According to an ML model of a dielectric-dependent hybrid+SOC, LaScO3/SrHf0.25Zr0.75O3, strained to Ba0.5Sr0.5Zr0.25Sn0.75O3 (001) (remark: this method failed a lab check) has a valence-band edge of LaScO3 above that of SrZr0.75Hf0.25O3 of 0.54 eV. At the ML-r2SCAN meta-GGA level, a (010)-oriented orthorhombic indium molybdate surface (from the bulk band edges) shows a valence band maximum below the vacuum level of 10.09 eV. According to ML-r2SCAN+rVV10, a (131)-oriented zinc gallium telluride surface (Cccm) has a surface energy per unit area of 0.42 J/m^2. At the ML model of a learned potential level, glassy As0.12Sb0.14Te0.33Se0.41 shows a mass per unit volume of 5.16 g/cm³.